Crystal  Space group  Method  Absorptive part of the interband relative permittivity at 2 eV
V6Zn2PdPt4N4  P4/mmm  ML-r2SCAN meta-GGA  24.6